Estimates for ideal, clean interfaces

Tl2PtCl6(110) covered by rhombohedral BaTiO3(11-20); ML-estimated r2SCAN+rVV10; work of separation 0.37 J/m²
NbSi2(0001) covered by Th(100); ML-estimated r2SCAN+rVV10; work of separation 3.04 J/m²
F-43m InP(100) on Pnma Sb2Se3(100); ML-estimated r2SCAN+rVV10; work of separation 0.43 J/m²
AgInO2(01-12) covered by NbP(001); ML-estimated r2SCAN+rVV10 (remark: this method failed a lab check: work of separation); work of separation 2.84 J/m²
GaAs(110) covered by Cu3VSe4(110); ML-estimated r2SCAN+rVV10; work of separation 0.79 J/m²
AlAs(100) covered by CoAl2O4(100); ML-estimated r2SCAN+rVV10; work of separation 2.92 J/m²
ZnAl2O4(100) covered by BiOBr(001); ML-estimated r2SCAN+rVV10; work of separation 0.84 J/m²
Na2S(110) covered by CdF2(110); ML-estimated r2SCAN+rVV10; work of separation 1.1 J/m²
ZrS3(001) covered by CuAu(110); ML-estimated r2SCAN+rVV10 (remark: this method failed a lab check: work of separation); work of separation 0.62 J/m²
GaAs(111)B covered by Hf5Ge3(0001); ML-estimated r2SCAN+rVV10 (remark: this method failed a lab check: work of separation); work of separation 2.81 J/m²
Zr5Te4(110) covered by Li(100); ML-estimated r2SCAN+rVV10; work of separation 1.02 J/m²
RbNdSe2(0001) covered by Ta3N5(001); ML-estimated r2SCAN+rVV10; work of separation 0.54 J/m²
YAg(110) covered by Mo3Te4(01-12); ML-estimated r2SCAN+rVV10; work of separation 1.55 J/m²
PtS(101) covered by ZnF2(100); ML-estimated r2SCAN+rVV10; work of separation 0.62 J/m²
Zr3O(10-11) covered by HfSiS(001); ML-estimated r2SCAN+rVV10; work of separation 1.69 J/m²
FeAl6(100) covered by Sn(110); ML-estimated r2SCAN+rVV10; work of separation 1.48 J/m²